Machine-learning estimates for possibly hypothetical materials (not first-principles results):

## P2Te3 in P6cc, #184
ML-r²SCAN+rVV10 results
remark: without LO-TO splitting
highest zone-center phonon frequency: 346 cm⁻¹

## TaCo2 in P6222, #180, single Co ↔ Ta site swap, charge: 0
ML-DFT (r2SCAN) results
energy to exchange two nearby atoms: 1.34 eV